Machine-learning estimates, not calculations

Calculations on hexagonal CdS(10$\bar{1}$0) on rhombohedral RbLuS$_{2}$(0001) with ML-predicted r²SCAN+rVV10 yield a W$_{sep}$ of 0.34 J/m².

Calculations on cubic Nb$_{3}$Pt(110) on rhombohedral Sb$_{2}$TeSe$_{2}$(0001) with ML-predicted r²SCAN+rVV10 (remark: this method failed a lab check: work of separation) yield a W$_{sep}$ of 2.67 J/m².

Calculations on Im-3m Fe(100) on Fd-3m LaNi2(110) with ML-predicted r²SCAN+rVV10 yield a W$_{sep}$ of 3.22 J/m².

Calculations on cubic NiAl(110) on cubic LaH$_{2}$(111) with ML-predicted r²SCAN+rVV10 yield a W$_{sep}$ of 1.79 J/m².